Calculated results with some random noise added

approximate HSE06 predicts that the Al_Si-V_Si complex in 4H-SiC (remark: Al_Si–v_Si can rearrange into a lower defect; v_Si can rearrange into a lower defect) has a pair binding energy (Al_Si(-1) + v_Si(-1) → Al_Si–v_Si(-2)) of -0.43 eV.
approximate HSE06 predicts that substitutional silicon on the aluminum sublattice beside substitutional magnesium on the aluminum sublattice in alpha-Al2O3 (R-3c) has a binding energy (positive if they attract) (Mg_Al(-1) + Si_Al(+1) → Mg_Al–Si_Al(0)) of 0.88 eV.
approximate HSE06 gives the As_Ga-Cu_Ga complex in zinc-blende GaAs an equilibrium binding energy at mid-gap of 1.42 eV.
approximate HSE06 predicts that barium in place of one hafnium atom paired with strontium in place of one hafnium atom in monoclinic HfO2 (remark: the host may rearrange around Ba_Hf–Sr_Hf(0); the host may rearrange around Ba_Hf(0); the host may rearrange around Sr_Hf(0)) has a reaction energy gain for Ba_Hf(0) + Sr_Hf(0) → Ba_Hf–Sr_Hf(0) of 1.82 eV.
approximate HSE06 predicts that Ca occupying one Ga site as a nearest neighbour of one Cd atom in place of a host Ga atom in wurtzite GaN (P63mc) has a binding energy for E_F pinned at mid-gap of -0.76 eV.
approximate HSE06 predicts that C replacing a N atom next to Ti on the Al site in wurtzite AlN (P63mc) has a binding energy evaluated at mid-gap of 1.32 eV.
approximate HSE06 predicts that a nearest-neighbor pair of a missing Ga atom and Ca in place of one Ga atom in beta-Ga2O3 (C2/m) (remark: Ca_Ga–v_Ga(0) can rearrange into a lower defect; Ca_Ga–v_Ga can rearrange into a lower defect; v_Ga can rearrange into a lower defect) has a neutral-state association energy of 2.16 eV.
approximate HSE06 gives the nearest-neighbour configuration of Li on the Zn sublattice and the Zn monovacancy in crystalline InGaZnO4, with Ga and Zn ordered in rows (remark: the host may rearrange around Li_Zn–v_Zn(0)) a complex binding energy with E_F at mid-gap of -0.25 eV.
approximate HSE06 predicts that Sr at a site normally held by La in the first coordination shell of N occupying one O site in hexagonal La2O3 (P-3m1) (remark: the host may rearrange around N_O–Sr_La(+4); N_O–Sr_La(+4) may not be converged; the host may rearrange around N_O(+5); N_O(+5) may not be converged) has a pair binding energy at total charge +4 of 1.47 eV.
approximate HSE06 predicts that a vacancy left by a missing Ge atom as a nearest neighbour of the H_i defect in α-quartz GeO2 (remark: v_Ge–H_i(+1) can rearrange into a lower defect; v_Ge–H_i can rearrange into a lower defect; v_Ge can rearrange into a lower defect) has a binding energy for E_F pinned at the host's own trapped hole's level of 1.45 eV.
approximate HSE06 predicts that a nearest-neighbor pair of a vacant oxygen site and a vacant indium site in bixbyite In2O3 (remark: the host may rearrange around v_In–v_O(+2)) has an energy lowering upon pairing, v_In(0) + v_O(+2) → v_In–v_O(+2) of 1.09 eV.
approximate HSE06 gives C on N's site next to Mg on Si's site in beta-Si3N4 (P63/m) (remark: C_N–Mg_Si can rearrange into a lower defect) an equilibrium binding energy at mid-gap of -1.38 eV.
approximate HSE06 predicts that a P_C substitution next to a vacant carbon site in diamond has a binding energy (positive if they attract) (Fermi level at mid-gap) of 7.4 eV.
approximate HSE06 gives the nearest-neighbour pair of the Nb-on-Zr substitution and substitutional Ca on the Zr site in monoclinic ZrO2 a reaction energy gain for Ca_Zr(-2) + Nb_Zr(0) → Ca_Zr–Nb_Zr(-2) of 0.32 eV.
approximate HSE06 gives O substituting for F and Y occupying one Ca site on neighbouring sites in CaF2 (Fm-3m) (remark: the host may rearrange around O_F–Y_Ca(-2); the host may rearrange around Y_Ca(-1)) a complex binding energy for total charge -2 of 0.26 eV.
approximate HSE06 gives the N_S-V_Mo pair in 2H-MoS2 (P63/mmc) (remark: the host may rearrange around N_S–v_Mo(-3); N_S–v_Mo(-3) may not be converged; N_S–v_Mo can rearrange into a lower defect; v_Mo(-3) may not be converged) a Fermi-level-dependent binding energy at the conduction band's bottom of -0.41 eV.
approximate HSE06 predicts that the Si_Al-Si_Al complex in rhombohedral LaAlO3 has a binding energy for all-neutral constituents of -0.81 eV.